A fitted model's guesses for possibly hypothetical materials:

Ru5Si3 (110)/MoSi2 (110) interface by ML-r2SCAN+rVV10 -> shortest film–substrate distance 2.34 Å
RbNdS2 (10-14)/SeO2 (100) interface by ML-r2SCAN+rVV10 -> shortest film–substrate distance 2.41 Å
NaCl (100)/Nb2O5 (100) interface by ML-r2SCAN+rVV10 -> shortest film–substrate distance 2.38 Å
P4/mmm PdHg(101) on I41md TaP(101) by ML-r2SCAN+rVV10 -> shortest film–substrate distance 2.34 Å
Li2O (111)/LuNiSb (100) interface by ML-r2SCAN+rVV10 -> shortest film–substrate distance 1.97 Å
Fe4N (100)/CdTe (110) interface by ML-r2SCAN+rVV10 -> shortest film–substrate distance 2.63 Å
Fm-3m RbBr(100) on F-43m InP(110) by ML-r2SCAN+rVV10 -> shortest film–substrate distance 2.90 Å
Ni2B (110)/fcc Ga (111) interface by ML-r2SCAN+rVV10 -> shortest film–substrate distance 2.36 Å
hexagonal Co (0001)/NaBr (110) interface, lattice match 2 by ML-r2SCAN+rVV10 -> shortest film–substrate distance 2.67 Å
P63/mmc AlTi4N3(0001) on Fm-3m PbTe(100) by ML-r2SCAN+rVV10 -> shortest film–substrate distance 2.71 Å
cubic ZnS (110)/CdCl2 (0001) interface by ML-r2SCAN+rVV10 -> shortest film–substrate distance 3.42 Å
Fm-3m InTe(111) on Fd-3m LuRh2(111), fit 2 by ML-r2SCAN+rVV10 -> shortest film–substrate distance 2.65 Å